{"compound": "I41/amd ZrSiO4(100) on C2/c Li3TaO4(001)", "method": "ML-r²SCAN+rVV10 with HSE06 band edges", "ΔE_v (film relative to the substrate) [eV]": -0.3}
{"compound": "ErRe", "space_group": "P63/mmc", "method": "ML-r2SCAN", "remark": "4f levels left out", "estimated electronic band gap [eV]": 0.0}
{"compound": "La₃₂Ge₅Te₁₅As₄", "space_group": "No. 83", "method": "ML-r2SCAN", "plasma frequency ω_p [eV]": 2.1}
{"compound": "InP₀.₃₁₂₅As₀.₆₈₇₅/In₀.₈₁₂₅Al₀.₁₈₇₅As₀.₆₈₇₅P₀.₃₁₂₅ heterojunction (substrate: In₀.₅Al₀.₅As(001))", "method": "ML-HSE06+SOC", "remark": "this method failed a lab check", "ΔE_v (first layer relative to the second layer) [eV]": 0.2}
{"compound": "InBiTeS₂", "space_group": "No. 11", "system": "S-site N (N_S)", "method": "ML-r²SCAN+rVV10 with HSE06 band edges", "remark": "further charges may be stable", "(0/+) charge transition level above the VBM [eV]": 0.2}
{"compound": "Ca", "space_group": "No. 12", "system": "dilute As dopant", "method": "ML-r²SCAN+rVV10", "solution energy relative to the elemental solute [eV]": -2.3}
{"compound": "single-layer SnS supported on Re(0001)", "method": "ML-r²SCAN+rVV10", "rigid work of separation [J/m²]": 2.7}
{"compound": "β-CoB₄O₇", "system": "neutral O monovacancy (V_O), at the O-rich extreme", "method": "ML-r2SCAN", "formation enthalpy [eV]": 6.2}
{"compound": "ordered Sr₂Ge₀.₅Si₀.₅", "space_group": "No. 2", "method": "ML-r2SCAN", "K_0 [GPa]": 27}
{"compound": "Tl₂K₂Se₂S", "space_group": "No. 12", "method": "ML-r²SCAN+rVV10", "average electron effective mass [m0]": 0.4}
{"compound": "marcasite-type OsTe₂", "system": "Te-site Sn (Sn_Te)", "method": "ML-HSE06", "remark": "further charges may be stable", "(-/0) charge transition level above the VBM [eV]": 0.2}
{"compound": "BiTePbO₃F₃", "space_group": "No. 1", "method": "ML-r2SCAN", "total (electronic + ionic) dielectric constant": 27}
{"compound": "SnSe₂", "space_group": "No. 164", "system": "(0001) surface", "method": "ML-r²SCAN+rVV10", "surface energy per unit area [J/m²]": 0.1}
{"compound": "LiAs₄O₆Cl", "space_group": "No. 191", "method": "ML-r²SCAN+rVV10", "effective mass (holes) [m0]": 1.5}
{"compound": "single-layer Sb₂Te₃ supported on NbSe₂", "method": "ML-r²SCAN+rVV10 with HSE06 band edges", "remark": "this method failed a lab check", "n-SBH [eV]": 0.6}
{"compound": "ordered Hg₀.₄Cd₀.₄Zn₀.₂Se", "space_group": "No. 119", "system": "(Cd_Zn + Zn_Cd) defect complex, charge: 0", "method": "ML-r²SCAN+rVV10", "E_f (close antisite pair) [eV]": -0.1}
{"compound": "ZrTh₇S₁₆", "space_group": "No. 1", "method": "ML-r2SCAN", "average electron effective mass [m0]": 3}
{"compound": "NbAlO₄", "space_group": "No. 12", "method": "ML-r²SCAN+rVV10", "average electron effective mass [m0]": 1.7}
{"compound": "NaLiSb2S4", "space_group": "C2", "method": "ML-HSE06 with spin-orbit coupling where it matters, averaged at 300 K, over all directions", "direction-averaged hole mass from HSE06 [m0]": 0.4}
{"compound": "Sn₂BaO₃", "space_group": "No. 15", "system": "Sn-site Al (Al_Sn)", "method": "ML-r²SCAN with HSE06 band edges", "remark": "further charges may be stable", "(-/0) charge transition level above the VBM [eV]": 1.3}
{"compound": "MgZrIn2", "space_group": "P63/mmc", "system": "(10-10) surface", "method": "ML-r2SCAN", "surface energy per unit area [J/m²]": 1.0}
{"compound": "TiTaSbO6", "space_group": "P-1", "method": "ML-r2SCAN", "remark": "without LO-TO splitting", "maximum zone-center phonon frequency (no LO-TO splitting) [cm⁻¹]": 878}
{"compound": "Ag₅Gd₂Sr₂Te₆AsS₄", "space_group": "No. 2", "method": "ML-r²SCAN+rVV10", "enthalpy of formation [eV per atom]": -1.0}
{"compound": "VKO₃", "space_group": "No. 57", "method": "ML-r²SCAN+U", "estimated electronic band gap [eV]": 3.5}